Machine-learning estimates for known or invented materials:

crystal & space group & system & method & remark & result \\
\hline
RbNdMo₂O₈ (rubidium neodymium molybdenum oxide) & #60 & O-site N & ML-r2SCAN with HSE06 band edges & further charges may be stable; 4f levels left out & transition level below conduction band (0/-1) 2.92 eV \\
intermetallic InAl₂Au & #63 & - & ML-DFT (r2SCAN) & - & hydrostatic bulk modulus 81 GPa \\
intermetallic W₅Sn₄ & #62 & - & ML-DFT (r2SCAN) & - & widest phonon gap 0 cm-1 \\
Cd2GeO4 & Fd-3m & - & ML-DFT (r2SCAN) & - & minimum lattice thermal conductivity 1.21 W/(m K) \\
intermetallic Au₅Cu₄Sn & #123 & - & ML-DFT (r2SCAN) & - & states at the Fermi level 0.286 per eV per atom \\
gallium oxide hydroxide (GaO(OH)) & #160 & - & ML-r2SCAN+U+rVV10 and HSE06 & - & largest longitudinal e 1.82 C/m² \\
Cu2CrO5 & I41/a & - & ML-r2SCAN+U & - & volume 11.6 Å³ per atom \\
V2Rh3Tl & P4/mmm & - & ML-DFT (r2SCAN) & - & interband ε2 (0.75 eV) 56 \\
Ba₂Bi₂O₂S₃ & #38 & - & ML-r2SCAN + spin-orbit coupling & - & r2SCAN gap with the coupling 1.34 eV \\
V₁₂Ge₃Te₁₆S₈ & #216 & - & ML-r2SCAN+rVV10 & - & bulk over shear modulus 1.53 \\
La₂Pt₂SiP & #187 & - & ML-DFT (r2SCAN) & - & width of hyperbolic range 0.006 eV \\
Zr3O3N2 & C2 & at 300 K & ML-DFT (r2SCAN) & - & lattice thermal conductivity in 100 nm grains 6.8 W/(m K) \\